Learned estimates of DFT results (not simulated directly).

CaLi2MgV2O8 (space group P-3), Cu atom occupying an O lattice site (Cu(O)) by ML-HSE06 (remark: further charges may be stable) -> transition level above valence band (0/-1) 4.32 eV
indium niobium oxide (InNbO4) (space group C2/c), native Nb interstitial (Nb(i)) by ML-HSE06 (remark: further charges may be stable) -> transition level above valence band (0/-1) 4.18 eV
beryllium zinc sulfide (Be2ZnS3) (space group Imm2), Li atom occupying a Zn lattice site (Li(Zn)) by ML-r²SCAN+rVV10 with HSE06 band edges (remark: further charges may be stable) -> transition level above valence band (0/-1) 0.41 eV
AgMg2YSe4 (space group Cm), Ag on Mg's site by ML-r²SCAN+rVV10 with HSE06 band edges (remark: further charges may be stable) -> transition level above valence band (0/-1) 0.26 eV